1. Re4Ga7 (Cm): ML-DFT-r2SCAN B0 176 GPa
2. LaTi4Ge2Si (P-3m1): ML-DFT-r2SCAN B0 105 GPa